Values estimated by a neural network for materials that may not exist

K2PbNpS4 (space group #5) / ML-r2SCAN+rVV10 shifted to the HSE06 gap / RI at 589 nm: 2.6
CaSbO(PO4) (space group P-1) / ML-r2SCAN shifted to the HSE06 gap / RI at 589 nm: 1.9